Approximate values from a learned model for real and hypothetical materials (not simulated directly).

amorphous indium hafnium gallium zinc oxide (In<sub>0.58</sub>Hf<sub>0.26</sub>Ga<sub>0.09</sub>Zn<sub>0.07</sub>O<sub>1.595</sub>)
functional: ML-r2SCAN+rVV10
remark: a learned potential made the glass
mean bond length: 2.112 Å

amorphous Ba-Ge-Se-As (30 at.% Ge, 25 at.% Se and 7 at.% As, balance Ba)
functional: ML-r2SCAN+rVV10
remark: a learned potential made the glass
mean bond length: 2.903 Å